In0.0625Al0.75Ga0.1875As/Al0.3125Ga0.6875As0.4375Sb0.5625 interface, (001) orientation, at the in-plane lattice constant of GaAs
functional: ML-HSE06 + SOC
remark: this method failed a lab check
conduction band offset ΔE_c (positive if lower in the first layer): 0.10 eV

MgCdI4 in No. 10
functional: ML-HSE06+D3
predicted energy band gap: 3.17 eV

NaTa2O5 in No. 65
functional: ML-HSE
ΔH_f: -2.71 eV per atom

InAlAs (43.75% In)/In0.75Al0.25As0.25P0.75 interface, (001) orientation, at the in-plane lattice constant of InP
functional: ML-HSE06 + SOC
remark: this method failed a lab check
conduction band offset ΔE_c (positive if lower in the first layer): -0.10 eV

MgSi2Bi2 in No. 164
functional: ML-r²SCAN
modulus of rigidity (G): 16.2 GPa

Rh2CrF6 in P-1, at 300 K
functional: ML-r2SCAN+U
k_L (no isotope scattering): 6.6 W m⁻¹ K⁻¹

PbHf0.75Sn0.25O3/SrTiO3 interface, (001) orientation, at the in-plane lattice constant of PbTiO3
functional: an ML model of a dielectric-dependent hybrid + SOC
remark: this method failed a lab check
valence band offset ΔE_v (positive if lower in the second layer): 0.49 eV

YGe3 in No. 63
functional: ML-r²SCAN
remark: without LO-TO splitting
ω_max(Γ): 243 cm^-1

V(110)/NaF(110) (rock salt type)
functional: ML-r2SCAN+rVV10 with HSE06 band edges
Φ_Bn: 1.80 eV

cubic Co2MnSi(111)/α-Ti2Se(100) stack
functional: ML-r2SCAN+rVV10
remark: this method failed a lab check
work of separation W_sep: 3.68 J m⁻²

cubic Rb2O(110) on top of cubic InSb(100)
functional: ML-r2SCAN+rVV10 with HSE06 band edges
valence band offset ΔE_v (positive if lower in the substrate): -1.18 eV

Na3Be7Ga7MoCl48 (100) surface in No. 4
functional: ML-r2SCAN+rVV10
ionization potential (IP): 7.36 eV